Calculated results with some random noise added

approximate HSE06 hybrid DFT run on o-HfO2 (Pca21, no. 29), C_O–Ta_Hf center finished: complex binding energy (isolated defects minus complex) for neutral pair from neutral constituents = 2.49 eV
approximate HSE06 hybrid DFT run on Si, Al_Si–V_Si center (remark: the host may rearrange around v_Si(-2)) finished: complex binding energy (isolated defects minus complex) for Fermi level at the conduction band minimum = 0.97 eV
approximate HSE06 hybrid DFT run on GaN, C_Ga–F_N center finished: complex binding energy (isolated defects minus complex) for C_Ga^{+} + F_N^{2+} ⇌ (C_Ga-F_N)^{3+} = 1.27 eV
approximate r2SCAN meta-GGA run on wurtzite BeO, Ge interstitial migration, +4 charge state (remark: In r2SCAN another form that isn't compact lies up to 0.2 eV below the one that the barrier counts from) finished: 3D migration barrier = 2.72 eV
approximate HSE06 hybrid DFT run on alpha-Al2O3, Ca_Al–H_i center finished: (0/2-) defect level above the top of the valence band = 6.44 eV
approximate HSE06 hybrid DFT run on monoclinic Ga2O3, C_O–In_Ga center finished: (-/2-) defect level above the top of the valence band = 3.9 eV
approximate HSE06 hybrid DFT run on AlN, Ge_Al–V_N center finished: (3+/2+) defect level above the top of the valence band = -0.12 eV
approximate HSE06 hybrid DFT run on alpha-quartz SiO2, As_Si–Sn_Si center finished: complex binding energy (isolated defects minus complex) for neutral pair from neutral constituents = 0.28 eV
approximate HSE06 hybrid DFT run on monoclinic ZrO2 (P21/c, no. 14), C_O–C_O center (remark: C_O–C_O(+8) has rearranged away from the named sites; C_O–C_O(+8) may not be converged; the host may rearrange around C_O(+4); a level of C_O–C_O may be missing) finished: complex binding energy (isolated defects minus complex) for C_O^{4+} + C_O^{4+} ⇌ (C_O-C_O)^{8+} = -1.48 eV
approximate r2SCAN meta-GGA run on SiC (F-43m), Al migration by the interstitial mechanism, 3C, charge +3 finished: 3D migration barrier = 2.88 eV
approximate HSE06 hybrid DFT run on zinc-blende SiGe (F-43m), vacancy of Si next to interstitial F, an ordered alloy (remark: v_Si–F_i(-1) can rearrange into a lower defect; v_Si–F_i(-2) can rearrange into a lower defect) finished: (-/2-) defect level below the bottom of the conduction band = -0.22 eV
approximate HSE06 hybrid DFT run on BN (F-43m, no. 216), Be_B–H_i center finished: complex binding energy (isolated defects minus complex) for Be_B^{-} + H_i^{+} ⇌ (Be_B-H_i)^{0} = 1.23 eV
approximate HSE06 hybrid DFT run on zinc-blende InP (F-43m), C on P's site next to Sn on In's site finished: complex binding energy (isolated defects minus complex) for C_P^{-} + Sn_In^{+} ⇌ (C_P-Sn_In)^{0} = 0.55 eV
approximate HSE06 hybrid DFT run on bixbyite In2O3, Ta interstitial migration, +5 charge state (remark: In r2SCAN a form with the displaced host atom further from the guest, or the host further rearranged, lies up to 1.2 eV below the lowest compact form) finished: 3D migration barrier = 1.78 eV
approximate HSE06 hybrid DFT run on zinc-blende ZnS, As interstitial migration, +1 charge state finished: 3D migration barrier = 0.56 eV
approximate HSE06 hybrid DFT run on cuprite Cu2O, Cl_O–Na_Cu center (remark: Cl_O–Na_Cu(-1) has rearranged away from the named sites) finished: (+/-) defect level below the bottom of the conduction band = 0.82 eV